formula  space group  system  functional  remark  result
indium tin lead oxide (In2Sn6Pb2O13)  P-1, no. 2  -  ML-r2SCAN  -  high-frequency dielectric constant 5.5
KNbO3/LaAlO3 heterojunction on a (001) KTaO3 substrate  -  -  an ML model of a dielectric-dependent hybrid+SOC  this method failed a lab check  barrier height for holes going from KNbO3 to LaAlO3 0.0 eV
cadmium beryllium sulfide (CdBe2S3)  Cc, no. 9  evaluated at temperature T = 300 K  ML-r2SCAN  -  κL (isotopically pure) 11 W/m·K
Pm-3m LaAlO3 (100) with a P41212 Ti5Si4 (001) overlayer, coincidence cell 2  -  -  ML-r2SCAN+rVV10 with HSE06 band edges  this method failed a lab check  Schottky barrier Φn 0.8 eV
Y2O3NiSi4  P-4m2, no. 115  -  ML-r2SCAN  -  Drude plasma energy ħΩ_p 4.1 eV
Hf5Sn3 deposited on AlN (10-10)  -  -  ML-r2SCAN with HSE06 band edges  this method failed a lab check  Schottky barrier Φn 2.4 eV
KAgCuNbSe4  Ama2, no. 40  -  ML-r2SCAN+rVV10  -  mh* 1.3 m0
a-Si0.84Al0.16O1.349N0.381  -  -  ML-r2SCAN  a learned potential made the glass  energy of formation (E_form) -2.4 eV per atom
Bi2Te3 monolayer on a Ta2Se electrode  -  -  ML-r2SCAN+rVV10  -  unrelaxed separation energy per unit area 0.3 J/m2
KLiPaS3  Cmcm  -  ML-r2SCAN  -  average electron effective mass 9 m0
monolayer WSe2 on Zr(0001)  -  -  ML-r2SCAN+rVV10  -  unrelaxed separation energy per unit area 1.8 J/m2
Sc6Rh16Si7  Fm-3m  -  ML-r2SCAN  -  predicted Eg 0.0 eV